{"formula": "BaGe2PN5", "sg": "P212121", "xc": "ML-r²SCAN", "formation energy [eV/atom]": -0.6}
{"formula": "Mo3Os on α-Ga2O3(0001)", "xc": "ML-r2SCAN with HSE06 band edges", "remark": "this method failed a lab check", "electron barrier [eV]": 0.7}
{"formula": "Na1 O5 Sb2", "sg": "C2/m", "case": "(20-1) surface plane", "xc": "ML-r2SCAN+U", "surface energy [J/m2]": 0.6}
{"formula": "breathing pyrochlore LiGaCr4S8", "xc": "ML-r2SCAN and HSE06", "static dielectric constant": 10}
{"formula": "Ag1 Pd1 Rb1 Se2", "sg": "P2_1/m", "case": "Se monovacancy (V_Se), growth conditions most conducive to defect formation", "xc": "ML-r2SCAN+rVV10 with HSE06 band edges", "remark": "further charges may be stable", "formation energy with Fermi level in mid gap [eV]": 1.4}
{"formula": "B6 Dy2 Fe1", "sg": "Pbam", "case": "(041) surface plane", "xc": "ML-r²SCAN", "surface energy [J/m2]": 2.3}
{"formula": "Cu1 Pt2 Zn3", "sg": "P4/mmm", "xc": "ML-r²SCAN", "estimated band gap [eV]": 0.0}
{"formula": "interface of In0.125Al0.8125Ga0.0625As with AlAs0.4375Sb0.5625 on GaAs(001)", "xc": "ML-HSE06 with spin–orbit coupling", "remark": "this method failed a lab check", "electron barrier from the first layer into the second [eV]": -0.1}
{"formula": "Ni1 S4 Tb5", "sg": "C2/m", "xc": "ML-r²SCAN", "shear modulus [GPa]": 50}
{"formula": "InTiN2", "sg": "P4/nmm", "xc": "ML-r²SCAN", "shear modulus [GPa]": 54}
{"formula": "non-crystalline Si0.37Al0.34Y0.29O1.69", "xc": "ML-r²SCAN", "remark": "a learned potential made the glass", "estimated gap with tail states [eV]": 4.6}
{"formula": "I4/mmm La2BiO2(101) on P63mc AlN(11-20)", "xc": "ML-r2SCAN+rVV10 with HSE06 band edges", "remark": "this method failed a lab check", "electron barrier [eV]": 2.4}